Formula	Space group	System	Functional	Remark	Result
YB2C4	Cmcm	-	ML-r2SCAN	-	resistivity ρ at 300 K 20.7 μΩ cm
Hf₂NiW₃ intermetallic	R-3m	(10-11) surface	ML-r2SCAN	-	workfunction 3.29 eV
ordered Ba₀.₂Ca₀.₈O	Imm2	-	ML-r2SCAN	-	electron effective mass m* 0.68 m_e
Ba₃Bi₂Te₆ (barium bismuth telluride)	R-3m	Bi–Ba exchange defect, charge: 0	ML-r2SCAN+rVV10	-	energy cost of swapping two nearby atoms 0.52 eV
monolayer SnO on NbN(100)	-	-	ML-r2SCAN+rVV10	-	ideal work of separation (unrelaxed) 1.16 J m⁻²
amorphous Ga71Mo29 oxide	-	-	ML-r2SCAN	a learned potential made the glass	ε(0) 11.0
melt-quenched amorphous Ti₀.₆₇Si₀.₃Y₀.₀₃O₁.₉₈	-	-	ML-r2SCAN	a learned potential made the glass	formation energy -2.93 eV per atom
Fe₄Ga₆O₁₅ (iron gallium oxide)	R3	-	ML-r2SCAN	-	m_h* 5.6 m_e
melt-quenched amorphous Ga₀.₆₃Zr₀.₃₁Ba₀.₀₆O₁.₆₃	-	-	ML-r2SCAN with HSE06's shift	a learned potential made the glass; this method failed a lab check	estimated E_g (Tauc) 4.57 eV
Al₂Ga₁₂PtAu intermetallic	Ibam	-	ML-r2SCAN	-	plasma energy 4.94 eV
GeS2	I-42d	As on Ge's site	ML-r2SCAN with HSE06 band edges	further charges may be stable	transition level ε(0/-1) measured from the VBM 1.96 eV
Sr₆ZnBi₂ intermetallic	P-62m	-	ML-r2SCAN+rVV10	-	plasma energy 1.14 eV